This document contains no calculations or measurements, only machine-learned estimates of what each named method would give. Some random noise has been added.

Applied to one Cl atom in an interstitial position at the interface of amorphous Hf0.6Mg0.4O1.6 on Si(001) (remark: an idealized interface; a learned potential made the glass), ML-predicted r2SCAN gives the bulk-to-interface segregation energy as about -4.9 eV.
For the film-substrate work of separation (including relaxation, with the impurity remaining on the surface where it is more stable) for Pt(111) in contact with TiO2(110) (rutile structure) across an interface containing 7.8 atoms of B per square nanometre (remark: this method failed a lab check: a work of adhesion's change between two substrates), the ML-predicted r2SCAN+rVV10 value is about 2.37 J/m².
This section concerns an interface holding N at 9.2 atoms per nm² between Ni(111) and spinel-type ZnAl2O4(001) (remark: this method failed a lab check: a work of adhesion's change between two substrates), whose relaxed work of separation (cost per unit area of detaching the film, with the impurity on the more favourable face) in ML-predicted r2SCAN+rVV10 is 0.94 J/m2.
At the ML-predicted r2SCAN level, the relaxed separation work for a layer of Sn(100) on a substrate of ZnWO4(010) (wolframite structure) with 6.6 atoms/nm² of P sandwiched between them (remark: not checked against measurements) is 0.1 J/m².
